Calculated results with some random noise added

| crystal | space group | system | functional | remark | result |
|---|---|---|---|---|---|
| HfO2 | Pca21 | complex of silicon replacing a hafnium atom and strontium on the hafnium site | approximate HSE06 | - | fixed-charge binding energy for Si_Hf(0) + Sr_Hf(-2) → Si_Hf–Sr_Hf(-2) 1.11 eV |
| wurtzite GaN | - | Ga_i interstitial beside Fe on the Ga site | approximate HSE06 | Fe_Ga–Ga_i(+1) has rearranged away from the named sites | binding energy of the neutral pair 3.54 eV |